# Neural-network predictions for known or invented materials (not first-principles results)

We ran ML-r2SCAN+rVV10 on Al₂NAs in No. 115 (for T = 300 K) and found that its median phonon MFP for thermal transport is 132 nm. We ran ML-r2SCAN meta-GGA on AlTaO4 in P2/c (at 300 K) and found that its median phonon MFP for thermal transport is 51 nm. When Ba2B2O5 in P21/c (at 300 K) is calculated with ML-r2SCAN meta-GGA, the median phonon MFP for thermal transport is 21.8 nm. When Cu₂CeS₄ in No. 15 (for T = 300 K) is calculated with ML-r2SCAN meta-GGA, the median phonon MFP for thermal transport is 51 nm. We ran ML-r2SCAN+U on La₂RuY₂O₈ in No. 15 (for T = 300 K) and found that its median phonon MFP for thermal transport is 33.3 nm. When Lu₂PO₈As in No. 119 (for T = 300 K) is calculated with ML-r2SCAN meta-GGA, the median phonon MFP for thermal transport is 52 nm. When ThFe4As12 in Im-3 (at 300 K) is calculated with ML-r2SCAN meta-GGA, the median phonon MFP for thermal transport is 17.1 nm. When BaCoCO₃F₂ in No. 176 (for T = 300 K) is calculated with ML-r2SCAN+U, the median phonon MFP for thermal transport is 10.8 nm. We ran ML-r2SCAN+U on Bi₂Co₅Te₃O₁₅ in No. 1 (for T = 300 K) and found that its median phonon MFP for thermal transport is 27.8 nm. We ran ML-r2SCAN+U on CaNiFe4O8 in C2/m (at 300 K) and found that its median phonon MFP for thermal transport is 60 nm. We ran ML-r2SCAN+rVV10 on VAl₇CaAs₂S₁₄ in No. 164 (for T = 300 K) and found that its median phonon MFP for thermal transport is 29.0 nm. When Mg2In2S5 in P-3m1 (at 300 K) is calculated with ML-r2SCAN+rVV10, the median phonon MFP for thermal transport is 31.7 nm. We ran ML-r2SCAN+U on MoGa₂AlSe₆ in No. 15 (for T = 300 K) and found that its median phonon MFP for thermal transport is 86 nm. When HfMgGe₃O₉ in No. 148 (for T = 300 K) is calculated with ML-r2SCAN meta-GGA, the median phonon MFP for thermal transport is 66 nm. We ran ML-r2SCAN meta-GGA on Mg₄SrCa₃F₁₆ in No. 8 (for T = 300 K) and found that its median phonon MFP for thermal transport is 4.8 nm. We ran ML-r2SCAN meta-GGA on Cr₄AlCuS₈ in No. 216 (for T = 300 K) and found that its median phonon MFP for thermal transport is 209 nm. We ran ML-r2SCAN meta-GGA on Sn₆TiHf₃Sr₉O₃₅ in No. 167 (for T = 300 K) and found that its median phonon MFP for thermal transport is 16.6 nm. When VRbS₃ in No. 36 (for T = 300 K) is calculated with ML-r2SCAN+rVV10, the median phonon MFP for thermal transport is 4.5 nm. When AgBiPb₂Se₂S₃ in No. 59 (for T = 300 K) is calculated with ML-r2SCAN+rVV10, the median phonon MFP for thermal transport is 4.4 nm. We ran ML-r2SCAN meta-GGA on ReNpMg₆H₁₀O₆ in No. 2 (for T = 300 K) and found that its median phonon MFP for thermal transport is 40 nm. We ran ML-r2SCAN meta-GGA on HgCdSi₂P₄ in No. 82 (for T = 300 K) and found that its median phonon MFP for thermal transport is 168 nm. We ran ML-r2SCAN meta-GGA on lanthanum orthovanadate in No. 141 (for T = 300 K) and found that its median phonon MFP for thermal transport is 36.2 nm. We ran ML-r2SCAN+U on CdCu₂SiO₅ in No. 12 (for T = 300 K) and found that its median phonon MFP for thermal transport is 23.0 nm. When MgDySbSe in No. 166 (for T = 300 K) is calculated with ML-r2SCAN+rVV10, the median phonon MFP for thermal transport is 29.5 nm. When CuLi₆B₄O₁₀ in No. 2 (for T = 300 K) is calculated with ML-r2SCAN meta-GGA, the median phonon MFP for thermal transport is 17.4 nm. When BDyO3 in Pnma (at 300 K) is calculated with ML-r2SCAN meta-GGA, the median phonon MFP for thermal transport is 24.7 nm. When Ba2Ge2OSe2F2 in I4/mmm (at 300 K) is calculated with ML-r2SCAN meta-GGA, the median phonon MFP for thermal transport is 6.1 nm. We ran ML-r2SCAN meta-GGA on Ag2HgSiTe4 in Pmn21 (at 300 K) and found that its median phonon MFP for thermal transport is 17.2 nm. We ran ML-r2SCAN meta-GGA on CaGeIrO₆ in No. 163 (for T = 300 K) and found that its median phonon MFP for thermal transport is 39 nm. We ran ML-r2SCAN+rVV10 on AgCeCsSe₃ in No. 2 (for T = 300 K) and found that its median phonon MFP for thermal transport is 16.3 nm. We ran ML-r2SCAN meta-GGA on SrMg3Ti4O12 in Pm (at 300 K) and found that its median phonon MFP for thermal transport is 6.7 nm. We ran ML-r2SCAN+rVV10 on LaAsTe in No. 58 (for T = 300 K) and found that its median phonon MFP for thermal transport is 25.7 nm.